Estimates from a network trained on simulations (not simulated directly):

[ML-r2SCAN+rVV10] GaCu(010) surface (space group Cmcm, No. 63): surface energy = 1.20 J/m2
[ML-HSE06] K3SiS3 (space group C2/m, No. 12): estimated band gap = 3.91 eV
[ML-r2SCAN+rVV10] Ta50Se44Te6 glass (remark: a learned potential made the glass): Young's modulus = 71 GPa
[ML-r2SCAN] AgLiK2Po2Cl12 (space group Pmn21, No. 31): estimated band gap = 2.63 eV
[ML-r2SCAN] Si0.95La0.05O0.947N0.686 glass (remark: a learned potential made the glass): static dielectric constant = 6.81
[ML-r2SCAN+rVV10] film of Bi(0001) on TiSi(110) (remark: this method failed a lab check): work of separation = 0.83 J/m²
[ML-r2SCAN] LiHf2TiPd10 (space group P63mc): bulk modulus = 171 GPa
[ML-r2SCAN] KNa3P2O7 (space group C2221, No. 20): mean electron effective mass = 0.52 m_e
[ML-r2SCAN] glassy Ni59B33Al8 (remark: a learned potential made the glass): density = 7.32 g/cm³
[ML-HSE06+SOC] junction between MgxZn1−xO (x = 0.25) and AlxGa1−xN (x = 0.25) on a (0001) In0.125Ga0.875N substrate (remark: this method failed a lab check): hole barrier from the first layer into the second = -0.04 eV
[ML-r2SCAN] YCa2S3 (space group P-3m1, No. 164): formation energy = -2.39 eV/atom
[ML-r2SCAN+rVV10 with HSE06 band edges] Cmcm Pd3S(001) on Pnma CuSbS2(001) (remark: this method failed a lab check): electron barrier = 0.73 eV